Neither calculated nor measured, every value below is a machine-learned model's estimate of what the named method would find. Some random noise has been added.

Next is a film of Pd(111) on BeO(10-10) (wurtzite structure) with 10.0 Cl atoms per square nanometre at the interface (remark: not checked against measurements), where ML-r2SCAN puts the relaxed work of separation (cost per unit area of detaching the film, with the impurity on the more favourable face) at 0.2 J/m².
Within the ML-HSE06 approximation, the complex binding energy (sum of the two neutral formation energies minus that of the neutral pair) for interstitial C paired with one Fe atom in place of a host Ge atom at nearest-neighbour distance in SiGe (F-43m) takes the value 2.1 eV.
If you need the segregation energy (best interface site versus semiconductor bulk, negative values favour pile-up) for interstitial Au at the boundary between Ge(001) and a film of amorphous Ga2O3 (remark: an idealized interface; a learned potential made the glass), ML-r2SCAN gives -1.82 eV.
System: Mn at an interstitial site and the H_O substitutional defect in adjacent positions in the polar orthorhombic HfO2 lattice; functional: ML-HSE06; pair binding energy (neutral charge states, negative if unbound): 2.81 eV.
ML-HSE06 predicts the binding energy for the 1NN complex of the Fe interstitial with H at a site normally held by Si in Si (Fd-3m) (remark: all defects neutral) to be about 2.64 eV.
According to ML-HSE06, the neutral-state binding energy for a pair of adjacent defects in Si comprising a substitutional Sc atom and vanadium on the Si sublattice equals 2.9 eV.
[ML-r2SCAN] The bulk-to-interface transfer energy (dopant energy at the best interface site minus that in the semiconductor) for Ga at a site normally held by Ge at the interface between amorphous La2O3 and Ge(001) (remark: an idealized interface; a learned potential made the glass) is -0.5 eV.
In this work, the neutral-pair binding energy (positive when the pair is more stable than its separate neutral parts) for substitutional Br on the O site with the Bi-on-O substitution as its nearest neighbour in HfO2 (Pca21) at the ML-HSE06 level is 2.27 eV.
For the Be_Si substitutional defect at an interface site in the IrSi/SiGe(001) stack (remark: an idealized interface), the bulk-to-interface segregation energy expected from ML-r2SCAN is -1.08 eV.
This section concerns the interface between Cr(110) and rutile-type GeO2(110) containing H impurities at 1.1e15 cm⁻² (remark: not checked against measurements), whose relaxed separation work in ML-r2SCAN is about 0.60 J/m2.
Result for La(111) on HfC(001) (rock salt structure) with 1.57 ML of C where the two meet (remark: this method has passed no lab check, and failed one on pairs that react), ML-r2SCAN+rVV10 level, relaxed interfacial work of separation: about 1.2 J/m².
Q: What is the ML-r2SCAN relaxed adhesion energy (work per area to split the interface, minimized over which surface keeps the impurity) for the interface between Al(111) and B-ended aluminium diboride-type TaB2(0001) containing F at an areal density of 1.7 nm^-2 (remark: not checked against measurements)? A: about 1.35 J/m².
The segregation energy per atom (most stable interface position minus a position inside the semiconductor) that ML-r2SCAN assigns to the F interstitial placed at the In-on-Ge(110) interface (remark: an idealized interface) is -1.3 eV.
